Calculated results with some random noise added

According to approximate HSE06, a nearest-neighbor pair of phosphorus on the silicon site and a P_Si substitution in 4H-SiC (space group P63mc) has a complex binding energy, P_Si(+1) + P_Si(+1) + e⁻ → P_Si–P_Si(+1) of -0.37 eV.
According to approximate HSE06, a complex of W occupying one Hf site and Mg at a site normally held by Hf at nearest-neighbour separation in baddeleyite-type HfO2 has an energy of the 0/-1 transition above the valence band top of 3.3 eV.
At the approximate HSE06 level, B on Si's site next to P on Si's site in silicon shows a neutral binding energy of 1.06 eV.
According to approximate HSE06, the first-neighbour pair formed by La on the Zr sublattice and Si at a site normally held by Zr in monoclinic ZrO2 has a E(0/-1) − E_VBM of 1.15 eV.
At the approximate HSE06 level, As substituting for N as a nearest neighbour of C at a site normally held by N in alpha-GaN shows a fixed-charge binding energy for As_N(+1) + C_N(+1) → As_N–C_N(+2) of 1.48 eV.